ML estimates for real and hypothetical materials.

We ran ML-r2SCAN+rVV10 on a bilayer of InTe (remark: this method failed a lab check) and found that its work of separation is 0.229 J/m2.
When the (121) surface of Tl2Al4Te9 (P4/m) is calculated with ML-r²SCAN, the valence band maximum below the vacuum level is 5.36 eV.
When the junction between β-Ga2O3 and β-(Al0.125Ga0.875)2O3 grown on β-Al0.75In0.5Ga0.75O3(010) is calculated with an ML model of a dielectric-dependent hybrid + SOC (remark: this method failed a lab check), the Ec(second layer) - Ec(first layer) is 0.23 eV.
We ran ML-r²SCAN on the (105) surface of Ti4Mn3Fe (P4/mmm) and found that its surface energy γ is 2.01 J/m2.
We ran ML-r²SCAN on CsRu2O6 (Fd-3m) and found that its modulus of elasticity in shear is 76 GPa.
When the interface between Ag(001) and SnO2(110) (rutile type) is calculated with ML-r2SCAN+rVV10 (remark: this method failed a lab check), the work of separation is 1.33 J/m2.
We ran ML-r2SCAN+rVV10 on Pt(111) on B2O3(01−11) (trigonal boria structure) (remark: this method failed a lab check) and found that its work of separation is 0.41 J/m2.
When La4MnOSe6 (No. 186) is calculated with ML-HSE, the electronic contribution to the dielectric constant is 7.20.